Machine-learning estimates for possibly hypothetical materials (not calculations)

When Co3Mn2Dy [P63mc] is calculated with ML-r²SCAN (remark: 4f levels left out), the estimated Eg is 0.00 eV.

We ran ML-r²SCAN on Al2Ga3Mn7 [P4/mmm] and found that its heat of formation is -0.20 eV/atom.